Neural-network predictions for materials that may not exist (not first-principles results).

Formula & Symmetry & Functional & Remark & Result \\
\hline
InI(001) (Cmcm) covered by CuTe(001) (Pmmn), coincidence cell 3 & - & ML-r2SCAN+rVV10 & this method failed a lab check & work of separation (WoS) 0.28 J/m^2 \\
rhombohedral As3 Cs1 Hf2 O12 & R-3c, no. 167 & ML-r²SCAN & - & static dielectric constant ε0 10.0 \\
tetragonal Al2 Mn1 Ru3 & P4mm, no. 99 & ML-r²SCAN & - & K0 213 GPa \\
monolayer WS2 on Nb(110) & - & ML-r2SCAN+rVV10 with HSE06 band edges & this method failed a lab check & n-type Schottky barrier 0.78 eV \\